| Compound | Symmetry | Theory | Result |
|---|---|---|---|
| cubic LiCl(100) deposited on rhombohedral Ba3As2O8(01-12) | - | ML-r2SCAN+rVV10 with HSE06 band edges | valence band offset (LiCl relative to Ba3As2O8) 0.18 eV |
| NbO(VO4) | P4/n | ML-r2SCANh | estimated electronic band gap 3.20 eV |